Surrogate-model predictions

| formula | method | remark | result |
|---|---|---|---|
| tetragonal FeNi (001) on top of cubic K$_2$O (111) | ML-estimated r2SCAN+rVV10 | this method failed a lab check: work of separation | work of separation (WoS) 0.48 J/m² |
| tetragonal CuAl$_2$ (101) on top of tetragonal Hf$_3$Si$_2$ (111) | ML-estimated r2SCAN+rVV10 | - | work of separation (WoS) 3.19 J/m² |
| CsCl-type YbIn (110) on top of trigonal CuScS$_2$ (11$\bar{2}$0) | ML-estimated r2SCAN+rVV10 | this method failed a lab check: work of separation | work of separation (WoS) 1.49 J/m² |
| delafossite PtCoO$_2$ (01$\bar{1}$2) on top of C40 TaGe$_2$ (10$\bar{1}$1) | ML-estimated r2SCAN+rVV10 | - | work of separation (WoS) 2.21 J/m² |
| hexagonal AlN (10$\bar{1}$0) on top of rock-salt NaI (100) | ML-estimated r2SCAN+rVV10 | - | work of separation (WoS) 0.45 J/m² |
| I4/mmm TiGa3(001) on I-42m Cu2WS4(001) | ML-estimated r2SCAN+rVV10 | this method failed a lab check: work of separation | work of separation (WoS) 1.36 J/m² |
| CsCl-type HoHg (110) on top of monoclinic Ba$_2$ZnO$_3$ (001) | ML-estimated r2SCAN+rVV10 | this method failed a lab check: work of separation | work of separation (WoS) 1.66 J/m² |
| C40 TaGe$_2$ (0001) on top of rhombohedral KSmS$_2$ (10$\bar{1}$4) | ML-estimated r2SCAN+rVV10 | this method failed a lab check: work of separation | work of separation (WoS) 0.97 J/m² |
| monoclinic TaON (100) on top of orthorhombic Rb$_2$PtS$_2$ (001) | ML-estimated r2SCAN+rVV10 | - | work of separation (WoS) 0.64 J/m² |
| A15 Cr$_3$Si (100) on top of cubic YMg (111) | ML-estimated r2SCAN+rVV10 | - | work of separation (WoS) 2.88 J/m² |
| tetragonal CuAl$_2$ (211) on top of tetragonal NbPd$_3$ (112) | ML-estimated r2SCAN+rVV10 | - | work of separation (WoS) 3.56 J/m² |
| stannite Ag$_2$ZnSnS$_4$ (001) on top of hexagonal InN (10$\bar{1}$0) | ML-estimated r2SCAN+rVV10 | - | work of separation (WoS) 0.93 J/m² |
| Cmc21 Ag2GeS3(110) on Fddd Sc2Te3(001) | ML-estimated r2SCAN+rVV10 | - | work of separation (WoS) 0.56 J/m² |
| bcc Li (100) on top of cubic ScSe (100) | ML-estimated r2SCAN+rVV10 | - | work of separation (WoS) 0.72 J/m² |
| fcc Pt (100) on top of orthorhombic Y$_3$GaO$_6$ (110) | ML-estimated r2SCAN+rVV10 | this method failed a lab check: work of separation | work of separation (WoS) 1.41 J/m² |
| Fm-3m CoSi2(111) on Fm-3m Au(100) | ML-estimated r2SCAN+rVV10 | - | work of separation (WoS) 2.63 J/m² |
| tetragonal TiSb$_2$ (101) on top of MoSi2-type TaNi$_2$ (112) | ML-estimated r2SCAN+rVV10 | - | work of separation (WoS) 3.14 J/m² |
| B20 PdGa (100) on top of rhombohedral BaTiF$_6$ (01$\bar{1}$2) | ML-estimated r2SCAN+rVV10 | this method failed a lab check: work of separation | work of separation (WoS) 0.42 J/m² |
| orthorhombic PdGe (011) on top of cubic Yb (100) | ML-estimated r2SCAN+rVV10 | - | work of separation (WoS) 2.6 J/m² |
| Pb(111) on HfO2(111) (baddeleyite structure) | ML-estimated r2SCAN+rVV10 | this method failed a lab check: a work of adhesion's change between two substrates | interfacial cleavage energy 0.46 J/m² |
| tetragonal CdZnTe$_2$ (100) [zincblende (110)] on top of cubic SiC$_2$N$_4$ (100) | ML-estimated r2SCAN+rVV10 | - | work of separation (WoS) 1.01 J/m² |
| bcc Cs (100) on top of cubic La (100) | ML-estimated r2SCAN+rVV10 | - | work of separation (WoS) 0.36 J/m² |
| Pnma HfSi(001) on I4/mcm Mo5Si3(110) | ML-estimated r2SCAN+rVV10 | - | work of separation (WoS) 3.43 J/m² |
| hexagonal Re (0001) on top of cubic La (100) | ML-estimated r2SCAN+rVV10 | - | work of separation (WoS) 3.12 J/m² |